TmAu (100) deposited on GaSb (110) was studied in ML-r2SCAN+rVV10 with HSE06 band edges (remark: this method failed a lab check; 4f levels left out), where its n-type SBH equals 0.5 eV.

Pm-3m CoAl(110) on I-42d CuGaSe2(110) was studied in ML-r2SCAN+rVV10 with HSE06 band edges (remark: this method failed a lab check), where its n-type SBH equals 0.2 eV.

Within ML-r2SCAN+rVV10 with HSE06 band edges, Ti2AlN (0001) deposited on cubic CdSe (110) (remark: this method failed a lab check) is found to have an n-type SBH of -0.4 eV.

Cu6Sn5 (001) deposited on ScAlN2 (110) [wurtzite (10-10)] was studied in ML-r2SCAN+rVV10 with HSE06 band edges (remark: this method failed a lab check), where its n-type SBH equals 2.0 eV.